Surrogate-model predictions

ML-HSE06 predicts that a defect pair of Ga incorporated on the Si sublattice and S incorporated on the Si sublattice (GaSi–SSi) in 4H-SiC has a binding energy (positive if they attract) (Fermi level at the conduction band's bottom) of 0.21 eV.
ML-HSE06 predicts that a defect pair of Ca incorporated on the Zn sublattice and Mn at an interstitial site (Ca_Zn–Mn_i) in InGaZnO4 (No. 10) (atomically ordered alloy) (remark: shallow levels aren't counted) has a transition level above valence band (+2/+1) of 2.15 eV.
ML-HSE06 predicts that S on Ge's site next to W on Ge's site in diamond-cubic Ge (Fd-3m) has a binding energy (positive if they attract) (Fermi level at mid-gap) of 1.35 eV.
ML-estimated HSE06 gives a defect pair of C at an interstitial site and Li at an interstitial site (C_i–Li_i) in diamond cubic Si a binding energy (positive if they attract) (C_i(-1) + Li_i(+1) → C_i–Li_i(0)) of 1.21 eV.